Compound & Space group & Case & Theory & Remark & Result \\
\hline
LuAs3O9 & P21/c & - & ML-r2SCAN+U and HSE06 & - & electronic part of the relative permittivity (εel) 2.79 \\
BaZn2O3 & Immm, no. 71 & (101) face, from the bulk band edges & ML-DFT-r2SCAN & - & ionization potential 3.05 eV \\
Pd3Tl2Se2 & R-3m, no. 166 & - & ML-DFT-r2SCAN & - & compression modulus 56 GPa \\
Y2ZnS4 & Pnma, no. 62 & - & ML-r2SCAN+rVV10 & - & mean linear CTE at room temperature 7.0 ppm/K \\
amorphous Zr80Au20 oxynitride with 47% N & - & - & ML-r2SCAN with HSE06's shift & a learned potential made the glass; this method failed a lab check & predicted optical gap E_opt from Tauc extrapolation 2.80 eV \\
C5H12Cl2Se4OZn & P-1, no. 2 & - & ML-r2SCAN+rVV10 & - & electron band mass 2.14 m0 \\
Ca3Cu2Be2As4 & P-3m1, no. 164 & temp. 300 K & ML-DFT-r2SCAN & - & lattice thermal conductivity κl in the absence of isotopic disorder 6.7 W/mK \\
Pt (111)/sinoite-structured Si2N2O (110) interface & - & - & ML-r2SCAN+rVV10 with HSE06 band edges & - & barrier height ΦBn 4.70 eV \\